Predictions of a model fitted to DFT for known or invented materials

We ran ML-DFT-r2SCAN on cubic O4S (P-43n, no. 218) and found that its r2SCAN electronic dielectric constant is 2.16.
When triclinic Al4Ge4In3Mn3S26Sc3 (P-1, no. 2) is calculated with ML-r2SCAN and PBEsol+U, the high-frequency dielectric constant is 6.79.
We ran ML-r2SCANh on TbAgTe2 (P-421m) and found that its high-frequency dielectric constant is 9.1.
When LiLaMo2O8 (I-4) is calculated with ML-DFT-r2SCAN, the r2SCAN electronic dielectric constant is 3.98.
We ran ML-r2SCANh on rhombohedral Bi2O6SnZn (R-3, no. 148) and found that its high-frequency dielectric constant is 5.37.
We ran ML-DFT-HSE06 on monoclinic ZnC4O4·2H2O (C2/c, no. 15) and found that its high-frequency dielectric constant is 2.54.
We ran ML-DFT-r2SCAN on orthorhombic Ge2O12SnW2 (Pbca, no. 61) and found that its high-frequency dielectric constant is 3.85.
We ran ML-HSE06+D3 on rhombohedral CdInSbTe (R3m, no. 160) and found that its high-frequency dielectric constant is 10.0.
We ran ML-r2SCAN and r2SCAN+rVV10 on monoclinic Al2MgPo4 (Cm, no. 8) and found that its high-frequency dielectric constant is 9.0.
When trigonal AsF6KNi (P3, no. 143) is calculated with ML-r2SCAN+U and HSE06, the high-frequency dielectric constant is 2.22.
We ran ML-DFT-r2SCAN on monoclinic Ag2O6PV (C2/m, no. 12) and found that its r2SCAN electronic dielectric constant is 4.45.
When Na10Se4S (I4/m) is calculated with ML-DFT-HSE06, the high-frequency dielectric constant is 3.44.
We ran ML-DFT-r2SCAN on monoclinic CsI2 (P21/c, no. 14) and found that its r2SCAN electronic dielectric constant is 3.97.
We ran ML-DFT-r2SCAN on orthorhombic AgIn2LiSe4 (Pbca, no. 61) and found that its r2SCAN electronic dielectric constant is 6.44.
When monoclinic CaO4Te (P2/c, no. 13) is calculated with ML-HSE06, on the structure from r2SCAN, the high-frequency dielectric constant is 3.35.
We ran ML-r2SCAN+U and HSE06 on cubic F6MnRb2 (Fm-3m, no. 225) and found that its high-frequency dielectric constant is 2.11.
When orthorhombic Mg2N3V (Cmc21, no. 36) is calculated with ML-DFT-r2SCAN, the r2SCAN electronic dielectric constant is 5.82.
We ran ML-DFT-HSE06 on trigonal F6HfRb2 (P-3m1, no. 164) and found that its high-frequency dielectric constant is 2.09.
When orthorhombic O6V2Zn (Amm2, no. 38) is calculated with ML-DFT-r2SCAN, the high-frequency dielectric constant is 3.99.
We ran ML-DFT-HSE06 on monoclinic CuF6Pd2 (C2/c, no. 15) and found that its high-frequency dielectric constant is 3.10.
We ran ML-DFT-r2SCAN on monoclinic Ca2MgN6Na4Si2 (C2/m, no. 12) and found that its high-frequency dielectric constant is 4.19.
We ran ML-DFT-HSE06 on SrMgSn2O6 (R3) and found that its high-frequency dielectric constant is 3.50.
We ran ML-HSE06, on the structure from r2SCANh on monoclinic CaHf4N6 (C2/m, no. 12) and found that its high-frequency dielectric constant (HSE06) is 7.01.
We ran ML-DFT-r2SCAN on CdGeTeO6 (P42/m) and found that its r2SCAN electronic dielectric constant is 3.96.